Values estimated by a neural network for possibly hypothetical materials (not first-principles results).

Within ML-DFT-HSE06, a native O interstitial (O_{i}) in KTaO3 (space group C2/m) (remark: further charges may be stable) is found to have a transition level above valence band (+1/0) of 1.27 eV.

Within ML-DFT-r2SCAN, Rb2LiPO4 (space group Cmc21) (temperature: 300) is found to have a mean lattice thermal conductivity with one isotope of each element at 300 K by the Boltzmann equation in r2SCAN of 1.09 W/(m K).

The (10-11) surface plane of CrRhZnGa (space group P63/mmc) was studied in ML-DFT-r2SCAN, where its surface energy equals 1.54 J/m².

MoSi2(001) (I4/mmm) on top of Hf(100) (Im-3m) was studied in ML-r²SCAN+rVV10 (remark: this method failed a lab check), where its work of separation equals 4.34 J/m².

Within ML-DFT-r2SCAN, the (10-17) surface of Mn2GaFe14Co16Rh7 (space group R-3m) is found to have a work function of 4.67 eV.

Within ML-r²SCAN+rVV10, bilayer AgBr (remark: this method failed a lab check) is found to have a work of separation of 0.276 J/m².

Al as a dilute alloying solute in Hf (space group P63/mmc) was studied in ML-DFT-r2SCAN, where its heat of solution from its element equals -0.63 eV.

Within ML-DFT-r2SCAN, largely disordered NiZn on top of a-Al2O3 (remark: a learned potential made the glass) is found to have a unrelaxed work of separation of 1.25 J/m².

the junction between InGaAs (In content 31.25%) and In0.0625Ga0.9375As0.75P0.25, pseudomorphic on Al0.3125Ga0.6875As(001) was studied in ML-HSE06 + SOC (remark: this method failed a lab check), where its hole barrier from the first layer into the second equals 0.21 eV.

Ra5Ta4O15 (space group P-3m1) was studied in ML-DFT-r2SCAN, where its mean lattice thermal conductivity with one isotope of each element at 300 K by the Boltzmann equation in r2SCAN equals 3.04 W/(m K).

Within ML-DFT-r2SCAN, the (11-20) surface plane of RaZn7O8 (space group P3m1) is found to have an ionization potential of 5.22 eV.

MnZn5Ag3 (space group R3) was studied in ML-DFT-r2SCAN, where its predicted band gap equals 0.00 eV.